# A fitted model's guesses for possibly hypothetical materials

According to ML-r2SCAN, SrCoNiBi2 (space group I-4m2) has a highest spin moment in any atom-centred sphere of 1.72 μ_B.